Machine-learning estimates, not calculations

Q: What does surrogate r²SCAN+rVV10 give for Fm-3m Pb(100) on P4/nmm ZrS(001)?
A: The work of separation is 0.8 J/m².

Q: What does surrogate r²SCAN+rVV10 give for P6/mmm ThIr5(10-10) on Pnnm FeAs2(001) (remark: this method failed a lab check: work of separation)?
A: The work of separation is 3.4 J/m².

Q: What does surrogate r²SCAN+rVV10 give for the monoclinic YNbO4 (010)/pyroxene-type BiGaO3 (010) interface?
A: The work of separation is 0.3 J/m².

Q: What does surrogate r²SCAN+rVV10 give for the L12-ordered CuAu3 (100)/stannite-type Cu2CdSnTe4 (001) interface (remark: this method failed a lab check: work of separation)?
A: The work of separation is 1.4 J/m².

Q: What does surrogate r²SCAN+rVV10 give for Im-3m Cr(110) on P63/mmc Hf2S(0001)?
A: The work of separation is 3.4 J/m².

Q: What does surrogate r²SCAN+rVV10 give for the rhombohedral HgIn (10-14)/face-centered cubic Pd (100) interface?
A: The work of separation is 3.1 J/m².

Task: estimate the surrogate r²SCAN+rVV10 result for the tetragonal Zr3Te (110)/orthorhombic perovskite BaTiO3 (010) interface (remark: this method failed a lab check: work of separation).
Answer: work of separation 2.4 J/m²

Q: What does surrogate r²SCAN+rVV10 give for the hexagonal Sr (10-11)/cubic MgPd (110) interface?
A: The work of separation is 1.5 J/m².

Task: estimate the surrogate r²SCAN+rVV10 result for the hexagonal Pt2Ge (10-10)/β-Co (111) interface.
Answer: work of separation 3.6 J/m²

Q: What does surrogate r²SCAN+rVV10 give for the tetragonal TaRu (111)/rhombohedral NaScO2 (10-14) interface (remark: this method failed a lab check: work of separation)?
A: The work of separation is 1.4 J/m².

Q: What does surrogate r²SCAN+rVV10 give for the trigonal GeO2 (10-10)/tetragonal MnF2 (101) interface?
A: The work of separation is 1.9 J/m².

Task: estimate the surrogate r²SCAN+rVV10 result for the hexagonal TaS2 (0001)/orthorhombic HfTe5 (010) interface.
Answer: work of separation 0.2 J/m²